{"compound": "monoclinic Ac₂NaO₆Ta", "space_group": "P2₁/c", "method": "ML-r2SCAN+rVV10", "isotopically pure average lattice thermal conductivity at room temperature (r2SCAN, BTE) [W/mK]": 2.3}
{"compound": "RbKVSeS2", "space_group": "C2/m", "system": "at 300 K", "method": "ML-r2SCAN+rVV10", "isotopically pure lattice thermal conductivity [W/mK]": 0.8}
{"compound": "trigonal Rb₆SeTe₂", "space_group": "P3̄m1", "system": "at 300 K", "method": "ML-r2SCAN+rVV10", "isotopically pure lattice thermal conductivity [W/mK]": 0.8}
{"compound": "SmP3H5NO10", "space_group": "P-1", "method": "ML-r²SCAN", "isotopically pure average lattice thermal conductivity at room temperature (r2SCAN, BTE) [W/mK]": 1.7}